ML-r2SCAN+rVV10 with HSE06 band edges predicts that a titanium diselenide (0001) [P-3m1] contact on Rb2HgO2 (110) [I4/mmm] (remark: this method failed a lab check) has an electron barrier of 2.61 eV.

ML-r2SCAN+rVV10 with HSE06 band edges predicts that a platinum (111) [Fm-3m] contact on Hf2N2S (0001) [P-3m1] (remark: this method failed a lab check) has an electron barrier of 0.48 eV.

ML-r2SCAN+rVV10 with HSE06 band edges gives a Sb2Te (0001) [P-3m1] contact on KErTe2 (11-20) [R-3m], fit 4 (remark: this method failed a lab check; 4f levels left out) an electron barrier of 1.11 eV.

ML-r2SCAN+rVV10 with HSE06 band edges predicts that a tin (110) [I41/amd] contact on aluminum arsenide (110) [F-43m] (remark: this method failed a lab check) has an electron barrier of 0.99 eV.

ML-r2SCAN+rVV10 with HSE06 band edges predicts that a Zr5Si3 (10-10) [P63/mcm] contact on magnesium antimonate (100) [P42/mnm], fit 2 (remark: this method failed a lab check) has an electron barrier of -0.39 eV.

ML-r2SCAN+rVV10 with HSE06 band edges gives a BaAg5 (0001) [P6/mmm] contact on molybdenum diselenide (0001) [P63/mmc] (remark: this method failed a lab check) an electron barrier of 0.41 eV.

ML-r2SCAN+rVV10 with HSE06 band edges predicts that P-6m2 WC(10-10) on P63mc AlN(11-20) (remark: this method failed a lab check) has an electron barrier of 2.63 eV.

ML-r2SCAN+rVV10 with HSE06 band edges gives a nickel monoaluminide (111) [Pm-3m] contact on boron subphosphide (0001) [R-3m] (remark: this method failed a lab check) an electron barrier of 1.27 eV.

ML-r2SCAN+rVV10 with HSE06 band edges predicts that a gold (111) [Fm-3m] contact on magnesium pyrovanadate (001) [P-1] (remark: this method failed a lab check) has an electron barrier of 0.76 eV.

ML-r2SCAN+rVV10 with HSE06 band edges predicts that Cmcm FeAl6(111) on Fddd Ag2SO4(001) (remark: this method failed a lab check) has an electron barrier of 0.83 eV.

ML-r2SCAN+rVV10 with HSE06 band edges predicts that a palladium diarsenide (110) [Pa-3] contact on CaSnF6 (01-12) [R-3] (remark: this method failed a lab check) has an electron barrier of 1.58 eV.

ML-r2SCAN+rVV10 with HSE06 band edges predicts that a dimolybdenum nitride (001) [I41/amd] contact on distrontium germanide (100) [Pnma] (remark: this method failed a lab check) has an electron barrier of 0.24 eV.

ML-r2SCAN+rVV10 with HSE06 band edges predicts that a Hf2Te (001) [C2/m] contact on zinc orthostannate (100) [Imma] [spinel (110)] (remark: this method failed a lab check) has an electron barrier of -0.13 eV.

ML-r2SCAN+rVV10 with HSE06 band edges gives a carbon (0001) [P63/mmc] contact on Ag2ZnSiS4 (010) [Pc] (remark: this method failed a lab check) an electron barrier of 0.85 eV.

ML-r2SCAN+rVV10 with HSE06 band edges gives a niobium nitride (10-10) [P-6m2] contact on Ba2NF (10-14) [R-3m] (remark: this method failed a lab check) an electron barrier of 1.08 eV.

ML-r2SCAN+rVV10 with HSE06 band edges predicts that a calcium (100) [Fm-3m] contact on germanium selenide (100) [Pnma] (remark: this method failed a lab check) has an electron barrier of 0.22 eV.

ML-r2SCAN+rVV10 with HSE06 band edges predicts that an aluminum (111) [Fm-3m] contact on BaAl2Te4 (100) [P4/nbm] (remark: this method failed a lab check) has an electron barrier of 0.32 eV.

ML-r2SCAN+rVV10 with HSE06 band edges predicts that a LaNi2 (110) [Fd-3m] contact on thulium oxide (110) [Ia-3] (remark: this method failed a lab check; 4f levels left out) has an electron barrier of 1.30 eV.

ML-r2SCAN+rVV10 with HSE06 band edges gives a molybdenum phosphide (10-10) [P-6m2] contact on K2Pt (110) [Fm-3m] (remark: this method failed a lab check) an electron barrier of 0.31 eV.

ML-r2SCAN+rVV10 with HSE06 band edges gives Fm-3m Au(110) on Ia-3 Y2O3(110) (remark: this method failed a lab check) an electron barrier of 2.78 eV.

ML-r2SCAN+rVV10 with HSE06 band edges predicts that a dimolybdenum nitride (101) [I41/amd] contact on aluminum nitride (10-10) [P63mc] (remark: this method failed a lab check) has an electron barrier of 2.70 eV.

ML-r2SCAN+rVV10 with HSE06 band edges predicts that a titanium silicon carbide (0001) [P63/mmc] contact on tungsten disulfide (0001) [P63/mmc] (remark: this method failed a lab check) has an electron barrier of 0.62 eV.

ML-r2SCAN+rVV10 with HSE06 band edges gives an YAg (110) [Pm-3m] contact on BaMg2P2 (0001) [P-3m1] (remark: this method failed a lab check) an electron barrier of 0.18 eV.

ML-r2SCAN+rVV10 with HSE06 band edges predicts that an yttrium disilicide (101) [I41/amd] contact on aluminum tetraoxycarbide (110) [Cmc21] (remark: this method failed a lab check) has an electron barrier of 2.00 eV.

ML-r2SCAN+rVV10 with HSE06 band edges predicts that a molybdenum dioxide (10-1) [P21/c] contact on cesium lead fluoride (100) [Pm-3m] (remark: this method failed a lab check) has an electron barrier of 1.82 eV.

ML-r2SCAN+rVV10 with HSE06 band edges gives a copper diselenide (010) [Pnnm] contact on hafnium trisulfide (001) [P21/m] (remark: this method failed a lab check) an electron barrier of 0.57 eV.

ML-r2SCAN+rVV10 with HSE06 band edges gives a silver subfluoride (01-11) [P-3m1] contact on calcium sulfide (100) [Fm-3m] (remark: this method failed a lab check) an electron barrier of 1.89 eV.

ML-r2SCAN+rVV10 with HSE06 band edges predicts that a titanium disilicide (010) [Fddd] contact on magnesium sulfide (100) [Fm-3m] (remark: this method failed a lab check) has an electron barrier of 1.35 eV.

ML-r2SCAN+rVV10 with HSE06 band edges predicts that a tantalum diboride (10-11) [P6/mmm] contact on tin dioxide (101) [P42/mnm] (remark: this method failed a lab check) has an electron barrier of -0.12 eV.

ML-r2SCAN+rVV10 with HSE06 band edges predicts that a Nb5Se4 (110) [I4/m] contact on magnesium antimonate (001) [P42/mnm] (remark: this method failed a lab check) has an electron barrier of 0.43 eV.

ML-r2SCAN+rVV10 with HSE06 band edges predicts that a Nb3Pt (110) [Pm-3n] contact on tantalum(V) nitride (001) [Cmcm] (remark: this method failed a lab check) has an electron barrier of 0.09 eV.

ML-r2SCAN+rVV10 with HSE06 band edges predicts that an yttrium monoselenide (100) [Fm-3m] contact on germanium telluride (111) [Fm-3m] (remark: this method failed a lab check) has an electron barrier of 0.00 eV.